Surrogate-model predictions

4H-SiC (P63mc), single Ge atom replacing Si and Zn on the Si sublattice on neighbouring sites
functional: ML-HSE06
association energy for Ge_Si(0) + Zn_Si(+1) → Ge_Si–Zn_Si(+1): -0.08 eV

monoclinic HfO2, vacancy of Hf next to interstitial Cu
functional: surrogate HSE06
neutral binding energy: 6.87 eV